This document contains no calculations or measurements, only machine-learned estimates of what each named method would give. Some random noise has been added.

System: Hf on Ge's site next to Ta on Si's site in zinc-blende SiGe (F-43m, an ordered alloy); functional: ML-estimated HSE06; binding energy (positive if they attract) (between neutral defects): about 2.2 eV.
Estimated relaxed work of separation (impurity left on the energetically preferred surface) for a layer of NiAl(110) on a substrate of β-YF3-structured YF3(010) with 7.2 carbon atoms per square nanometre sandwiched between them (remark: this method failed a lab check: a work of adhesion's change between two substrates) (ML-estimated r²SCAN+rVV10): 0.5 J m⁻².
At the ML-estimated r²SCAN+rVV10 level, the relaxed work of separation (impurity left on the energetically preferred surface) for Cu(111) deposited over 10.7 atoms/nm² of fluorine on Al-terminated 211 MAX-structured Nb2AlC(0001) (remark: this method has passed no lab check, and failed one on pairs that react) is 0.7 J m⁻².
For the binding energy (positive if they attract) (between neutral defects) for substitutional Zr on the Al site adjacent to substitutional S on the As site in zinc-blende AlAs (F-43m), the ML-estimated HSE06 value is about 0.9 eV.
The predicted binding energy of the complex (neutral defects, positive means attraction) for In_{Ga}–Moᵢ in zinc-blende gallium arsenide, using ML-estimated HSE06, is about 0.45 eV.
